Estimated by a model fitted to DFT

1. wurtzite AlN (P63mc), Li on Al's site next to interstitial C: surrogate hybrid DFT (HSE06) binding energy of the complex (neutral defects, positive if bound) 4.95 eV
2. monoclinic indium gallium zinc oxide (P2/m, No. 10), vacancy–sulfur defect pair (V(In)–S(O)), ordered alloy phase: ML-predicted hybrid DFT (HSE06) (remark: shallow levels aren't counted) charge-state transition level (+4/+3) under the CBM 2.4 eV
3. gallium mononitride, yttrium–arsenic defect pair (Y(Ga)–As(N)): ML-hybrid DFT (HSE06) binding energy of the complex ((As(N)–Y(Ga))^+1 formed from As(N)^+1 + Y(Ga)^0, positive if bound) -0.16 eV
4. rhombohedral perovskite lanthanum aluminium oxide, magnesium–lutetium defect pair (Mg(La)–Lu(Al)): ML-predicted hybrid DFT (HSE06) (remark: shallow levels aren't counted) charge-state transition level (0/-1) referenced to the VBM 0.66 eV
5. HfO2 (P21/c), Bi migration by the interstitial mechanism, monoclinic, charge +1: surrogate DFT (r2SCAN) migration barrier 2.16 eV
6. cubic carbon (Fd-3m, No. 227), vacancy-assisted diffusion of substitutional zirconium on carbon sites, diamond-cubic, -2 charge state: surrogate hybrid DFT (HSE06) migration barrier 9.12 eV
7. β-gallium sesquioxide, molybdenum–lithium defect pair (Mo(Ga)–Li(Ga)): ML-predicted hybrid DFT (HSE06) binding energy of the complex ((Li(Ga)–Mo(Ga))^+1 formed from Li(Ga)^-1 + Mo(Ga)^+2, positive if bound) 2.23 eV
8. cubic boron nitride, titanium–titanium defect pair (Ti(B)–Ti(B)): surrogate hybrid DFT (HSE06) binding energy of the complex ((Ti(B)–Ti(B))^+2 formed from Ti(B)^+1 + Ti(B)^+1, positive if bound) -0.48 eV